Machine-learning estimates, not calculations

Calculations on an extra Li atom between lattice sites with a single La atom replacing Ga as its nearest neighbour in zinc-blende GaAs with surrogate HSE06 yield a neutral complex dissociation energy of 0.16 eV.

With surrogate HSE06, we obtain for Zn in place of one Te atom beside Ag on the Zn site in zinc-blende ZnTe a binding energy (positive if they attract) (between neutral defects) of 2.72 eV.

With surrogate HSE06, we obtain for one Si atom in place of a host Ga atom directly beside an interstitial Ni atom in zinc-blende GaP (remark: shallow levels aren't counted) a transition level above valence band (+2/+1) of 0.04 eV.

Calculations on a complex of the O interstitial and the As-on-O substitution at nearest-neighbour separation in theta-Al2O3 with ML-HSE06 yield a pair binding energy for a Fermi level at the valence band's top of 2 eV.

With ML-predicted HSE06, we obtain for the Cl_O-Ni_Ga pair in β-Ga2O3 (remark: shallow levels aren't counted) a thermodynamic +2/+1 level above the valence band of 0.55 eV.

With ML-estimated HSE06, we obtain for Sb on C's site next to a vacancy of Si in 4H-SiC a binding energy (positive if they attract) (between neutral defects) of 5.98 eV.

With ML-predicted HSE06, we obtain for Ta on the Si site paired with Zr on the Si site in β-Si3N4 (remark: shallow levels aren't counted) an energy of the +1/0 transition above the valence band top of 3.36 eV.

Calculations on the B_In-P_In complex in cubic InP (F-43m) with ML-predicted HSE06 yield a binding energy in the neutral charge state of 0.22 eV.